Estimates for ideal, clean interfaces

When P4/mmm CoPt(100) on P4/mmm FeNi(001) is calculated with ML-predicted r2SCAN+rVV10, the work of separation is 5.32 J/m².

We ran ML-predicted r2SCAN+rVV10 on orthorhombic ZrGe2 (010)/hexagonal V2AlC (10-10) and found that its work of separation is 2.06 J/m².